Predictions of a model fitted to DFT

MgIrPdIn (F-43m) by ML-r²SCAN+rVV10 -> formation enthalpy -0.49 eV/atom
SrCuSbSeS2 (Pmn21, No. 31) by ML-r²SCAN+rVV10 -> formation enthalpy -0.99 eV/atom
K-Ag-Au compound K2AgAu (Cmcm, No. 63) by ML-r²SCAN+rVV10 -> formation enthalpy -0.14 eV/atom
scandium hafnium telluride ScHf2Te4 (Fd-3m, No. 227) by ML-r2SCAN -> formation enthalpy -0.91 eV/atom